ML-r2SCAN+rVV10 gives the (10-14) surface of CaTiO3 (R-3) an ionization energy of 6.4 eV.

ML-DFT (r2SCAN) gives ruthenium dissolved at low concentration in face-centered cubic Rh a solution energy E_sol (elemental solute reference) of 0.1 eV.

ML-HSE06 + SOC predicts that an In₀.₆₈₇₅Ga₀.₃₁₂₅P/Al₀.₇₅Ga₀.₂₅As₀.₆₂₅P₀.₃₇₅ heterostructure, coherently strained to (001)-oriented GaAs (remark: this method failed a lab check) has a valence-band edge of In₀.₆₈₇₅Ga₀.₃₁₂₅P above that of Al₀.₇₅Ga₀.₂₅As₀.₆₂₅P₀.₃₇₅ of 0.1 eV.

ML-r2SCAN+rVV10 with HSE06 band edges gives a bromine-on-selenium substitution in BiAl₂Se₄ (P4/nnc) (in the growth that favours it most) (remark: further charges may be stable) a formation energy ΔEf with the Fermi level at the center of the bandgap of 0.6 eV.

ML-r2SCAN+rVV10 with HSE06 band edges gives a chlorine-on-selenium substitution in Mg₂P₂Se₆ (R-3) (remark: further charges may be stable) a trap level Et − Ev (1+/0) of 1.1 eV.

ML-DFT (r2SCAN) gives Ta2Si on BeTe(110) an interface energy per unit area of 1.6 J/m^2.

ML-r2SCAN+U gives KMgMoF6 (Imma) (at 300 K) a lattice thermal conductivity κ_pure of isotopically pure material of 1.3 W m⁻¹ K⁻¹.

ML-DFT (PBEsol) gives YCuOSe (P4/nmm) a heat of formation of -2.0 eV atom⁻¹.

ML-DFT (r2SCAN) gives La₃Cu₄Ga₄ (Immm) an intrinsic resistivity at 300 K of 73 μΩ cm.

ML-DD-r2SCANH with spin-orbit coupling predicts that Zn₂GaAsN₄ (P-3m1) has an estimated bandgap of 1.8 eV.

ML-DFT (r2SCAN) predicts that Cu₃Au₃Tc₂Se₈ (R3m) (temperature: 300) has a mean κ_lat at room temperature with no phonon–isotope scattering (r2SCAN phonon BTE) of 0.6 W m⁻¹ K⁻¹.

ML-DFT (r2SCAN) gives the amorphous HfO₂/V₃Zn interface (remark: a learned potential made the glass) a W_sep (unrelaxed) of 2.4 J/m^2.

ML-r2SCAN+rVV10 gives B₄H₆Br₄Te (P2₁/c) a mh* of 4 m₀.

ML-DFT (r2SCAN) gives lapieite (CuNiSbS₃) (remark: without LO-TO splitting) a maximum zone-center phonon frequency (no LO-TO splitting) of 369 cm⁻¹.

ML-r2SCAN+rVV10 with HSE06 band edges predicts that the cubic ZrO₂(110)/Ag₂SO₄(111) heterointerface has a valence-band edge of ZrO₂ above that of Ag₂SO₄ of -0.2 eV.

ML-r2SCAN+rVV10 gives the 1L HfS₂/Ir(100) interface a Wad (unrelaxed) of 2.0 J/m^2.